Estimates from a network trained on simulations for possibly hypothetical materials (not simulated directly).

ML-r²SCAN run on Pd₄Ta₅ (space group I4/mmm, No. 139) finished: solar absorptivity of the opaque material = 39.8 %
ML-r²SCAN run on Rh₄Sr₃Sb₄ (space group I4/mmm, No. 139) finished: solar absorptivity of the opaque material = 49.8 %
ML-r²SCAN run on CuPd₂ (space group Pnma, No. 62) finished: solar absorptivity of the opaque material = 31.6 %
ML-r²SCAN run on Ru₄TcZr (space group F-43m, No. 216) finished: solar absorptivity of the opaque material = 28.2 %
ML-r2SCAN+rVV10 run on Mg₂Ca₂BaGe₂ (space group R-3m, No. 166) finished: solar absorptivity of the opaque material = 56.5 %
ML-r²SCAN run on Zn₃CrSi₆Au₆ (space group R-3m, No. 166) finished: solar absorptivity of the opaque material = 40.3 %
ML-r²SCAN run on Ag2IrIn (space group I-4m2) finished: solar absorptivity of the opaque material = 38.2 %
ML-r²SCAN run on Ca2PtCuC (space group P4/mmm) finished: solar absorptivity of the opaque material = 48.3 %
ML-r²SCAN run on Zr₈SiS₂ (space group C2/m, No. 12) finished: solar absorptivity of the opaque material = 42.3 %
ML-r²SCAN run on DyPtBi (space group Fmm2) finished: solar absorptivity of the opaque material = 50.2 %
ML-r²SCAN run on AlAu₃Rh₂ (space group Cmmm, No. 65) finished: solar absorptivity of the opaque material = 37.6 %
ML-r²SCAN run on Sc₂Ag₅ (space group P-31m, No. 162) finished: solar absorptivity of the opaque material = 40.1 %